Estimated by a model fitted to DFT

At the surrogate HSE06 level, the $\mathrm{Ag_{Si}}$–$\mathrm{Te_{Si}}$ pair in Si shows an E$_{bind}$ for E$_{F}$ at the VBM (energy released on pairing) of 0.82 eV.
According to ML-predicted HSE06, the $\mathrm{Al_{Hf}}$–$\mathrm{Na_{Hf}}$ pair in monoclinic HfO$_{2}$ in #14 has an E$_{bind}$ for Fermi level at the host's own trapped hole's level (energy released on pairing) of 0.46 eV.
According to estimated HSE06, Sr on Al's site next to interstitial Cr in zinc-blende AlAs in F-43m has an E$_{bind}$ for neutral defects (energy released on pairing) of 1.64 eV.
At the surrogate HSE06 level, the $\mathrm{Y_{Ga}}$–$\mathrm{N_{i}}$ pair in GaN (remark: shallow levels aren't counted) shows an acceptor ionization energy (−1/0) of 2.41 eV.
At the surrogate HSE06 level, the $\mathrm{P_{Si}}$–$\mathrm{Y_{C}}$ pair in 4H-SiC in #186 shows an E$_{bind}$ for $\mathrm{P_{Si}}^{+1}$ + $\mathrm{Y_{C}}^{+1}$ -> ($\mathrm{P_{Si}}$–$\mathrm{Y_{C}}$)$^{+2}$ (energy released on pairing) of 0.71 eV.
According to surrogate HSE06, antimony hopping between interstitial positions in α-quartz SiO$_{2}$ (neutral) has a migration barrier of 0.54 eV.
According to estimated HSE06, the $\mathrm{V_{In}}$–$\mathrm{Fe_{i}}$ pair in bixbyite In$_{2}$O$_{3}$ has an E$_{bind}$ for E$_{F}$ at midgap (energy released on pairing) of 3.03 eV.
At the ML-estimated r2SCAN level, silver hopping between interstitial positions in tetragonal ZrO$_{2}$ (+2 charge state) shows a migration barrier of 1.91 eV.
At the ML-predicted HSE06 level, Be on Al's site next to W on Al's site in θ-Al2O3 in C2/m shows an E$_{bind}$ for neutral defects (energy released on pairing) of 4.04 eV.
According to ML-predicted HSE06, Ti on Zr's site next to W on Hf's site in HfZrO4 in Pc (an ordered alloy) (remark: shallow levels aren't counted) has an ε(0/+1) − E$_{v}$ of 3.49 eV.
According to ML-estimated HSE06, the $\mathrm{Cd_{Be}}$–$\mathrm{H_{i}}$ pair in wurtzite BeO in #186 has an E$_{bind}$ for $\mathrm{Cd_{Be}}^{-2}$ + $\mathrm{H_{i}}^{-1}$ -> ($\mathrm{Cd_{Be}}$–$\mathrm{H_{i}}$)$^{-3}$ (energy released on pairing) of -0.33 eV.
At the estimated HSE06 level, the $\mathrm{Be_{Ga}}$–$\mathrm{P_{O}}$ pair in β-Ga$_{2}$O$_{3}$ shows an E$_{bind}$ for neutral defects (energy released on pairing) of 2.17 eV.
At the ML-HSE06 level, the $\mathrm{Zn_{Ce}}$–$\mathrm{Be_{i}}$ pair in ceria (CeO$_{2}$) (remark: shallow levels aren't counted) shows an ε(−2/0) − E$_{v}$ of 3.42 eV.
According to ML-predicted r2SCAN, antimony hopping between interstitial positions in zircon-type HfSiO$_{4}$ (+5 charge state) has a migration barrier of 2.17 eV.
According to ML-predicted HSE06, the $\mathrm{B_{Si}}$–$\mathrm{Mn_{i}}$ pair in β-Si$_{3}$N$_{4}$ (remark: shallow levels aren't counted) has an ε(0/+1) − E$_{v}$ of 2.54 eV.
At the ML-HSE06 level, the $\mathrm{Ge_{Al}}$–$\mathrm{Cr_{i}}$ pair in AlN (remark: shallow levels aren't counted) shows an E$_{c}$ − ε(+1/+2) of 2.55 eV.
At the ML-HSE06 level, Zn on O's site next to interstitial H in wurtzite ZnO in P63mc shows an E$_{bind}$ for $\mathrm{Zn_{O}}^{+4}$ + $\mathrm{H_{i}}^{+1}$ -> ($\mathrm{Zn_{O}}$–$\mathrm{H_{i}}$)$^{+5}$ (energy released on pairing) of -1.3 eV.
At the ML-estimated r2SCAN level, arsenic hopping between interstitial positions in fluorite-type CaF$_{2}$ (+1 charge state) shows a migration barrier of 1.1 eV.
According to ML-predicted r2SCAN, cobalt hopping between interstitial positions in GaAs (neutral) has a migration barrier of 0.31 eV.
At the ML-HSE06 level, the $\mathrm{Ca_{Sn}}$–$\mathrm{Li_{Sn}}$ pair in rutile SnO$_{2}$ in #136 shows an E$_{bind}$ for neutral defects (energy released on pairing) of 2.24 eV.
At the surrogate HSE06 level, the $\mathrm{Na_{Mo}}$–$\mathrm{Y_{Mo}}$ pair in molybdenite (MoS$_{2}$) in #194 shows an E$_{bind}$ for $\mathrm{Na_{Mo}}^{-1}$ + $\mathrm{Y_{Mo}}^{-1}$ + 2 h⁺ -> ($\mathrm{Na_{Mo}}$–$\mathrm{Y_{Mo}}$)$^{0}$ (energy released on pairing) of 1.06 eV.
According to surrogate r2SCAN, tantalum hopping between interstitial positions in ordered crystalline InGaZnO$_{4}$ (+4 charge state) has a migration barrier of 1.43 eV.
According to estimated r2SCAN, titanium hopping between interstitial positions in bixbyite Y$_{2}$O$_{3}$ (+3 charge state) has a migration barrier of 1.95 eV.